formula & symmetry & method & mean sound speed [km/s] \\
\hline
Al3O4F & Cmcm & ML-r2SCAN & 6.14 \\
HfLiN$_{2}$ & P4/mmm & ML-r2SCAN & 3.98 \\
C$_{6}$H$_{12}$F$_{6}$N$_{2}$OSi & P2$_{1}$ & ML-r2SCAN+rVV10 & 2.30 \\
Al$_{2}$SnRhNi$_{2}$ & R3m & ML-r2SCAN & 3.16 \\
La2Mo2Ge2C & C2/m & ML-r2SCAN & 3.11 \\
MoNb$_{4}$Ti$_{2}$ & P$\bar{1}$ & ML-r2SCAN & 2.58 \\
Fe$_{4}$B$_{6}$Se$_{15}$ & R3 & ML-r2SCAN & 2.51 \\
potassium praseodymium zinc selenide KPrZnSe3 & Cmcm & ML-r2SCAN+rVV10 & 1.92 \\
Hg$_{3}$CsTe$_{2}$H$_{6}$I$_{5}$ & P2$_{1}$/m & ML-r2SCAN+rVV10 & 1.157 \\
BiBa$_{2}$AsO$_{6}$ & Fm$\bar{3}$m & ML-r2SCAN & 3.51 \\
Y$_{3}$HN & Cmcm & ML-r2SCAN & 3.42 \\
Pd$_{10}$Sn$_{11}$In$_{7}$ZnCa$_{2}$ & P4/mmm & ML-r2SCAN & 1.90 \\
HgGaTa$_{2}$ & P2$_{1}$ & ML-r2SCAN & 2.29 \\
Ir$_{18}$Fe$_{3}$Mn$_{3}$Mg$_{3}$Tb & P4/mmm & ML-r2SCAN & 2.96 \\
RbClO4 & I41/a & ML-r2SCAN & 1.94 \\
Au$_{16}$Be$_{21}$Mn$_{3}$ & R3m & ML-r2SCAN & 2.49 \\